Approximate values from a learned model (not calculations).

When yttrium on the copper site (Y(Cu)) in orthorhombic SnHgCu2S4 (#31) is calculated with ML-DFT-HSE06 (remark: further charges may be stable), the (+1/0) level relative to the valence band maximum is 0.75 eV.